To the reader: each result here is what a machine-learned model estimates the named functional would give, not a calculation or measurement. Some random noise has been added.

Estimated HSE06 predicts the interstitial binding energy (relative to the existing neutral cluster and a distant neutral interstitial, positive if bound) for the Zn interstitial bound to the N3V complex in Si to be about 3.36 eV.
Q: What is the estimated HSE06 binding energy (cost of moving the two defects far apart, all species neutral) for a single N atom replacing Ge as a nearest neighbour of one As atom in place of a host Si atom in SiGe, ordered as zinc blende (the real alloy is random)? A: 2.2 eV.
System: a complex of Pt substituting for Ge and a single Sn atom replacing Si at nearest-neighbour separation in SiGe (remark: all defects neutral); functional: estimated HSE06; binding energy: 0.3 eV.
For the binding energy (separated minus paired, all defects neutral) of Hf substituting for Si adjacent to the Ca_Ge substitutional defect in SiGe, ordered as zinc blende (the real alloy is random), estimated HSE06 yields 2.21 eV.
The estimated HSE06 functional places the stepwise interstitial binding energy for the defect in germanium made by adding a single Pd interstitial to a cluster of two P substituted next to a vacancy (remark: all defects neutral) at 3.3 eV.
